Estimated by a model fitted to DFT

crystal  functional  remark  result
face-centered cubic Ag(111) on a tetragonal Co₂B(101) substrate  ML-estimated r²SCAN+rVV10  -  work of separation (WoS) 2.71 J/m²
orthorhombic HfSi(001) on a rhombohedral AlF₃(101̄4) substrate  ML-estimated r²SCAN+rVV10  this method failed a lab check: work of separation  work of separation (WoS) 0.73 J/m²
rhombohedral Sb₂TeSe₂(0001) on a tetragonal Ba₂ZnN₂(101) substrate  ML-estimated r²SCAN+rVV10  -  work of separation (WoS) 0.45 J/m²
orthorhombic ScSi(001) on a β-Ta₂N(101̄0) substrate  ML-estimated r²SCAN+rVV10  -  work of separation (WoS) 3.17 J/m²
rhombohedral RbTbSe₂(0001) on a zircon GdVO₄(100) substrate  ML-estimated r²SCAN+rVV10  -  work of separation (WoS) 0.32 J/m²
face-centered cubic Ni(100) on a hexagonal Co(101̄1) substrate  ML-estimated r²SCAN+rVV10  -  work of separation (WoS) 4.61 J/m²
cubic V₃Si(111) on a cubic ZrO₂(111) substrate  ML-estimated r²SCAN+rVV10  this method failed a lab check: work of separation  work of separation (WoS) 1.92 J/m²
cubic ThO₂(111) on a trirutile MgSb₂O₆(001) substrate  ML-estimated r²SCAN+rVV10  -  work of separation (WoS) 1.57 J/m²
P63/mmc BaAgP(0001) on Pnma MgB4(100)  ML-estimated r²SCAN+rVV10  -  work of separation (WoS) 1.31 J/m²
cubic TiRu(111) on a cubic Laves phase HfMo₂(110) substrate  ML-estimated r²SCAN+rVV10  -  work of separation (WoS) 5.31 J/m²
P4/mmm TaRu(110) on R-3m MoB2(10-11)  ML-estimated r²SCAN+rVV10  -  work of separation (WoS) 5.13 J/m²
P4/mcc NbTe4(111) on P63/m PrBr3(10-10)  ML-estimated r²SCAN+rVV10  this method failed a lab check: work of separation  work of separation (WoS) 0.24 J/m²
Fd-3m ZrMo2(100) on Fm-3m KF(100)  ML-estimated r²SCAN+rVV10  this method failed a lab check: work of separation  work of separation (WoS) 0.91 J/m²
CuPd(110) on TiC(001) (rock salt structure)  ML-estimated r²SCAN+rVV10  this method has passed no lab check, and failed one on pairs that react  interfacial cleavage energy 2.67 J/m²
cubic Laves phase YPt₂(111) on a CrB-type NiB(010) substrate  ML-estimated r²SCAN+rVV10  -  work of separation (WoS) 3.34 J/m²
CrSi2-type TaGe₂(101̄1) on a cubic MgAu(110) substrate  ML-estimated r²SCAN+rVV10  -  work of separation (WoS) 1.94 J/m²